Surrogate-model predictions

## film of monoclinic LuTaO<sub>4</sub>(010) on orthorhombic K<sub>2</sub>Se<sub>3</sub>(100)
surrogate r2SCAN+rVV10 results
interfacial work of separation: 0.42 J/m²

## film of C15 YRh<sub>2</sub>(111) on C15 NdPt<sub>2</sub>(111)
surrogate r2SCAN+rVV10 results
interfacial work of separation: 4.29 J/m²

## film of monoclinic MoO<sub>2</sub>(10-1) on monoclinic Sr<sub>2</sub>B<sub>2</sub>O<sub>5</sub>(101)
surrogate r2SCAN+rVV10 results
remark: this method failed a lab check: work of separation
interfacial work of separation: 0.66 J/m²

## Pm-3m HoMg(110) on Fd-3m LuRh2(110)
surrogate r2SCAN+rVV10 results
interfacial work of separation: 3.51 J/m²

## film of hexagonal YGa<sub>2</sub>(11-20) on hexagonal Sr(0001)
surrogate r2SCAN+rVV10 results
interfacial work of separation: 1.98 J/m²

## Fm-3m CaO(100) on Cmcm Sr2Ta2O7(010)
surrogate r2SCAN+rVV10 results
interfacial work of separation: 0.73 J/m²

## film of hexagonal ZrNi<sub>3</sub>(0001) on hexagonal MoSe<sub>2</sub>(0001)
surrogate r2SCAN+rVV10 results
remark: this method failed a lab check: work of separation
interfacial work of separation: 1.12 J/m²

## NbN(110) covered by CuAu(101)
surrogate r2SCAN+rVV10 results
remark: this method has passed no lab check, and failed one on pairs that react
interfacial work of separation: 2.8 J/m²